Compound	Symmetry	System	Method	Remark	Result
Ta2Mo2C3	C2/m	(201) surface	ML-DFT (r2SCAN)	-	vacuum work function 3.90 eV
Mg0.125Cd0.0625Zn0.8125O/In0.125Al0.5Ga0.375N on AlN(0001)	-	-	ML-HSE06 with spin–orbit coupling	this method failed a lab check	valence band step from the second layer to the first layer 0.22 eV
CoAl$_2$La$_4$BaGeS$_{13}$	I4/mcm, no. 140	-	ML-DFT (r2SCAN)	-	ε$_∞$ 6.22
Ni(N) alloy at 450 K	-	-	ML-DFT (r2SCAN)	-	grain boundary segregation free energy -0.91 eV
nickel orthosilicate	Cmc2$_1$, no. 36	-	ML-DFT (r2SCAN)	-	ε$_s$ 9.9
MgSiO3	P21/m	-	ML-r²SCAN+rVV10	-	hole mass 3.6 m_e
film of Au (001) on TiSi-terminated Ti$_5$Si$_3$ (10$\bar{1}$1) (Mn5Si3 type)	-	-	ML-r²SCAN+rVV10	this method failed a lab check	ideal work of separation (W$_{sep}$) 3.24 J m-2
SrZr2As3	P-3m1	-	ML-DFT (r2SCAN)	-	formation energy per atom -1.36 eV atom⁻¹